## Cs4AlIrF11 [R3m]
ML-PBEsol+U results
reflectance R (hν < Eg): 0.0470

## Be5 O13 Ti1 Zn6 [Cmc2_1]
ML-r2SCAN shifted to the HSE06 gap results
estimated absorption onset energy minus bandgap: 0.086 eV

## Cl1 Na5 O16 Pr4 Si4 [I-4]
ML-DFT-r2SCAN results
ρ_calc: 4.33 g/cc

## Pd4FeAs3 [Imm2]
ML-DFT-r2SCAN results
energy of cohesion: 4.00 eV per atom

## B2 Ge1 O6 Ra1 [R-3]
ML-DFT-r2SCAN results
IR intensity summed over all modes: 8980 km/mol

## Sc2CuGe [Amm2]
ML-DFT-PBEsol results
energetic preference for ferromagnetism over the lowest-lying alternative ordering: 1 meV per magnetic atom

## Ce9 Cl5 Cu4 In12 S2 [P4mm]
ML-DFT-r2SCAN results
r.m.s. Fermi speed: 2.81 ×10⁵ m/s

## Cl8 F2 N2 O6 P2 [C2/c]
ML-r2SCAN+rVV10 results
energy separation between the two highest valence bands: 0.002 eV

## I1 Pr3 S8 Si2 [C2/c]
ML-r2SCAN shifted to the HSE06 gap results
ideal PCE at 0.5 μm absorber thickness (direct transitions only): 0.6 %

## Fe2 Mo1 O12 Rb2 Te1 [P2]
ML-r2SCAN+U results
m*_DOS,h: 9.2 m0

## Lu2Zn34Ga6Ag9 [Pm]
ML-DFT-r2SCAN results
r.m.s. Fermi speed: 7.89 ×10⁵ m/s

## Ge1 Pd3 Sr4 [Pmm2]
ML-DFT-r2SCAN results
reflectance at the local minimum of the reflection spectrum: 38.1 %

## Dy18 Ge1 S3 Sb9 Se5 [P-3m1]
ML-DFT-r2SCAN results
mean imaginary dielectric constant ε₂ due to interband transitions at wavelengths of 800 to 2500 nm: 8.3

## Mg6 N1 Sn2 [Fm-3m]
ML-DFT-r2SCAN results
small-sphere absorption in water over the 700–1350 nm range: 4.52 μm²/μm³

## N3 O16 Rh4 Ta1 [R-3]
ML-r2SCAN+rVV10 results
vibrational zero-point energy: 93 meV atom⁻¹

## Tl3LiMn2F9 [P-3m1]
ML-r2SCAN+U results
saturation magnetization: 0.473 T